Surrogate-model predictions

CuAl (001) [C2/m] on a Pt2Si (100) [I4/mmm] substrate by ML-r2SCAN+rVV10 => work of interfacial separation 3.09 J/m2
YB2 (10-11) [P6/mmm] on a Mo (100) [Im-3m] substrate by ML-r2SCAN+rVV10 => work of interfacial separation 3.88 J/m2
LuIr2 (111) [Fd-3m] on a NbBO4 (110) [I4_1/amd] substrate by ML-r2SCAN+rVV10 (remark: this method failed a lab check: work of separation) => work of interfacial separation 2.87 J/m2
NiAl (110) [Pm-3m] on an YPt3 (110) [Pm-3m] substrate by ML-r2SCAN+rVV10 => work of interfacial separation 4.4 J/m2
Fm-3m NbN(100) on Pnma CuSbS2(001) by ML-r2SCAN+rVV10 (remark: this method failed a lab check: work of separation) => work of interfacial separation 1.24 J/m2
IrO2 (110) [P4_2/mnm] on a MgSiN2 (100) [Pna2_1] substrate by ML-r2SCAN+rVV10 (remark: this method failed a lab check: work of separation) => work of interfacial separation 2.57 J/m2
I4/mmm Ba2ZrO4(001) on I-42d AgGaS2(101) by ML-r2SCAN+rVV10 => work of interfacial separation 0.86 J/m2
P-3m1 Ta2C(0001) on P-3m1 MgAl2C2(0001) by ML-r2SCAN+rVV10 (remark: this method failed a lab check: work of separation) => work of interfacial separation 2.77 J/m2
ErMg (100) [Pm-3m] on an YSi (111) [Cmcm] substrate by ML-r2SCAN+rVV10 => work of interfacial separation 2.13 J/m2
I4/mmm Gd2BiO2(001) on P4/mmm NbRu(111) by ML-r2SCAN+rVV10 => work of interfacial separation 3.23 J/m2
CaZnF4 (001) [I4_1/a] on a ZnGeP2 (100) [I-42d] substrate by ML-r2SCAN+rVV10 => work of interfacial separation 0.87 J/m2
LuIr2 (100) [Fd-3m] on a LaCuO3 (10-14) [R-3c] substrate by ML-r2SCAN+rVV10 => work of interfacial separation 3.78 J/m2